Estimates for ideal, clean interfaces

hexagonal CuS(0001) on tetragonal CuAl₂(211) by estimated r2SCAN+rVV10 → separation work 1.8 J/m2
cubic BaSnO₃(100) on tetragonal YPO₄(110) by estimated r2SCAN+rVV10 → separation work 1.2 J/m2
cubic Li₂Se(111) on orthorhombic MgSiN₂(010) by estimated r2SCAN+rVV10 → separation work 1 J/m2
P63/mcm Ta5N6(0001) on Fm-3m Co(111) by estimated r2SCAN+rVV10 → separation work 3 J/m2
P63/mmc V2GaC(0001) on R-3c Al2O3(01-12) by estimated r2SCAN+rVV10 (remark: this method failed a lab check: work of separation) → separation work 2.4 J/m2
cubic HfN(100) on tetragonal ZrSiO₄(110) by estimated r2SCAN+rVV10 (remark: this method failed a lab check: work of separation) → separation work 1.4 J/m2
cubic CuCl(100) on tetragonal Cu₂ZnSnS₄(100) by estimated r2SCAN+rVV10 → separation work 1.4 J/m2
hexagonal Hf(101̄0) on tetragonal YSi₂(103) by estimated r2SCAN+rVV10 → separation work 3.2 J/m2
cubic Co₂FeAl(110) on tetragonal Cr₅B₃(001) by estimated r2SCAN+rVV10 → separation work 5.3 J/m2
cubic PdCu₃(110) on orthorhombic RuSb₂(110) by estimated r2SCAN+rVV10 (remark: this method failed a lab check: work of separation) → separation work 2.5 J/m2
cubic Cu(100) on tetragonal SrZnF₄(001) by estimated r2SCAN+rVV10 (remark: this method failed a lab check: work of separation) → separation work 0.5 J/m2
I4/mcm CuAl2(101) on Pnma BaCO3(001) by estimated r2SCAN+rVV10 (remark: this method failed a lab check: work of separation) → separation work 0.5 J/m2
cubic SmRh(100) on rhombohedral Al₂O₃(0001) by estimated r2SCAN+rVV10 (remark: this method failed a lab check: work of separation) → separation work 2.2 J/m2
Fm-3m Cu(111) on Cmcm LaRh(010) by estimated r2SCAN+rVV10 → separation work 2.3 J/m2
hexagonal MoP(101̄0) on cubic Pb(100) by estimated r2SCAN+rVV10 → separation work 1.3 J/m2
cubic ScSb(100) on orthorhombic SrZrO₃(010) by estimated r2SCAN+rVV10 (remark: this method failed a lab check: work of separation) → separation work 1.3 J/m2
tetragonal Ta₂B(001) on hexagonal Co(0001) by estimated r2SCAN+rVV10 → separation work 5.1 J/m2
hexagonal ZrTe(112̄0) on rhombohedral Bi(0001) by estimated r2SCAN+rVV10 → separation work 0.7 J/m2
cubic Si(100) on cubic CsAu(100) by estimated r2SCAN+rVV10 → separation work 1.6 J/m2
hexagonal FeSn(0001) on hexagonal BaAgSb(101̄0) by estimated r2SCAN+rVV10 (remark: this method failed a lab check: work of separation) → separation work 1.2 J/m2
hexagonal Ti₃Al(0001) on tetragonal MnAl(001) by estimated r2SCAN+rVV10 → separation work 4 J/m2
P4/nmm TaMoN(001) on Fm-3m Cs2GeF6(110) by estimated r2SCAN+rVV10 (remark: this method failed a lab check: work of separation) → separation work 0.7 J/m2
Cc Cu2SnS3(010) on Fm-3m KF(100) by estimated r2SCAN+rVV10 → separation work 0.5 J/m2
orthorhombic PdSe₂(001) on rhombohedral BaTiO₃(112̄0) by estimated r2SCAN+rVV10 → separation work 0.4 J/m2